According to ML-DFT (r2SCAN), La2MnFeP5 (space group Cmc2_1) has an E_coh (SOC) of 4.6 eV atom⁻¹.

At the ML-DFT (r2SCAN) level, Zr5LaSn3 (space group P4mm) shows an E_coh (SOC) of 5.1 eV atom⁻¹.

At the ML-DFT (r2SCAN) level, TaNiPt4 (space group Cmmm) shows an E_coh (SOC) of 6.0 eV atom⁻¹.

At the ML-r2SCAN+rVV10 level, YTeF (space group P-6m2) shows an E_coh (SOC) of 5.4 eV atom⁻¹.

According to ML-DFT (r2SCAN), Al2LaW6 (space group C2/m) has an E_coh (SOC) of 6.3 eV atom⁻¹.

At the ML-r2SCAN+rVV10 level, La4BiSeO2 (space group P2/m) shows an E_coh (SOC) of 5.8 eV atom⁻¹.

According to ML-DFT (r2SCAN), NbMn5B2 (space group I4/mmm) has an E_coh (SOC) of 4.5 eV atom⁻¹.

According to ML-DFT (r2SCAN), MgPtGa4 (space group Cmcm) has an E_coh (SOC) of 3.4 eV atom⁻¹.

According to ML-r2SCAN+rVV10, Ba3PdBi (space group P2_1/m) has an E_coh (SOC) of 3.4 eV atom⁻¹.

At the ML-r2SCAN+rVV10 level, Cs2TiS2Se (space group P-1) shows an E_coh (SOC) of 4.1 eV atom⁻¹.

According to ML-DFT (r2SCAN), Ta16Cr3Fe9Ru4 (space group Immm) has an E_coh (SOC) of 6.3 eV atom⁻¹.

At the ML-DFT (r2SCAN) level, NaYHgBr3F3 (space group P4_2nm) shows an E_coh (SOC) of 3.7 eV atom⁻¹.

According to ML-DFT (r2SCAN), Y16GeRu3Au4C8 (space group P-6m2) has an E_coh (SOC) of 5.7 eV atom⁻¹.

According to ML-r2SCAN+rVV10, C7H13BrO5 (space group C2) has an E_coh (SOC) of 4.3 eV atom⁻¹.

According to ML-r2SCAN+rVV10, Ta2PtSe4S2 (space group P1) has an E_coh (SOC) of 5.1 eV atom⁻¹.

According to ML-r2SCAN+rVV10, C15H22O (space group P2_1) has an E_coh (SOC) of 4.6 eV atom⁻¹.

According to ML-r2SCAN+rVV10, TaNb2ZnCdTe11 (space group I-42m) has an E_coh (SOC) of 3.4 eV atom⁻¹.

At the ML-r2SCAN+rVV10 level, KHf(CN)2I (space group Cmcm) shows an E_coh (SOC) of 5.7 eV atom⁻¹.

At the ML-DFT (r2SCAN) level, Ta11Al3Si6Ni13 (space group Aea2) shows an E_coh (SOC) of 6.1 eV atom⁻¹.

According to ML-DFT (r2SCAN), TaCoCuTl (space group F-43m) has an E_coh (SOC) of 4.3 eV atom⁻¹.

According to ML-r2SCAN+rVV10, BaCaZnS3 (space group Cmcm) has an E_coh (SOC) of 4.5 eV atom⁻¹.

According to ML-DFT (r2SCAN), Y7Au2S2 (space group Imm2) has an E_coh (SOC) of 4.9 eV atom⁻¹.

At the ML-DFT (r2SCAN) level, AlGa4Co5Ni4Au (space group Cc) shows an E_coh (SOC) of 4.2 eV atom⁻¹.

At the ML-DFT (r2SCAN) level, CsCl3O8 (space group P-4) shows an E_coh (SOC) of 2.5 eV atom⁻¹.